According to ML-r2SCAN meta-GGA, Bi6Sb4Te4Rh15S6 (space group R-3m) has a bulk modulus B of 93 GPa.
At the ML-r2SCAN meta-GGA level, Ca2CdSTe2 (space group P1) shows a bulk modulus B of 33.5 GPa.
At the ML-r2SCAN+rVV10 level, As2O9P4 (space group Im-3) shows a bulk modulus B of 22.7 GPa.
At the ML-r2SCAN meta-GGA level, B8HfHo2Y (space group P6/mmm) shows a bulk modulus B of 188 GPa.